Rough figures, taken from calculations and perturbed at random

4H-silicon carbide in P6$_{3}$mc, Sc$_{\mathrm{Si}}$-H$_{\mathrm{i}}$ complex by approximate DFT-HSE06 => (0/2-) CTL above the VBM 2.8 eV
wurtzite gallium nitride, Cd$_{\mathrm{Ga}}$-Ga$_{\mathrm{i}}$ complex by approximate DFT-HSE06 => (2+/0) CTL above the VBM 2.58 eV
hexagonal boron nitride, Mg$_{\mathrm{B}}$-V$_{\mathrm{B}}$ complex by approximate DFT-HSE06 (remark: Mg_B–v_B(0) can rearrange into a lower defect; Mg_B–v_B(0) has rearranged away from the named sites; Mg_B–v_B(-1) has rearranged away from the named sites; Mg_B–v_B can rearrange into a lower defect) => (0/-) CTL above the VBM 2.2 eV
polar orthorhombic hafnium oxide in Pca2$_{1}$, Mg$_{\mathrm{Hf}}$-Ta$_{\mathrm{Hf}}$ complex by approximate DFT-HSE06 (remark: the host may rearrange around Mg_Hf–Ta_Hf(+1)) => (+/-) CTL above the VBM 1.4 eV
alpha-alumina in R-3c, Ca$_{\mathrm{Al}}$-N$_{\mathrm{O}}$ complex by approximate DFT-HSE06 (remark: the host may rearrange around Ca_Al–N_O(+2)) => (2+/0) CTL above the VBM 2.24 eV
monoclinic gallium oxide, Ca$_{\mathrm{Ga}}$-Cl$_{\mathrm{O}}$ complex by approximate DFT-HSE06 => (+/0) CTL above the VBM 0.51 eV
monoclinic HZO (HfZrO$_{4}$) in Pc, Sr$_{\mathrm{Hf}}$, alloy in an ordered configuration by approximate DFT-HSE06 => (0/2-) CTL above the VBM 0.93 eV
monoclinic zirconia in P2$_{1}$/c, Ti$_{\mathrm{Zr}}$-V$_{\mathrm{O}}$ complex by approximate DFT-HSE06 => (0/-) CTL above the VBM 3.99 eV
molybdenite (molybdenum disulfide) in P6$_{3}$/mmc, V$_{\mathrm{Mo}}$ by approximate DFT-HSE06 (remark: v_Mo(-3) may not be converged) => (2-/3-) CTL above the VBM 1.45 eV
wurtzite aluminum nitride, Zr$_{\mathrm{Al}}$-V$_{\mathrm{N}}$ complex by approximate DFT-HSE06 => (2+/+) CTL above the VBM 2.51 eV
tetragonal strontium titanate, Mg$_{\mathrm{Ti}}$-H$_{\mathrm{i}}$ complex by approximate DFT-HSE06 (remark: sensitive to the host's soft mode; the perfect host can distort, which the reference lacks; the host may rearrange around Mg_Ti–H_i(+1)) => (+/-) CTL above the VBM 0.52 eV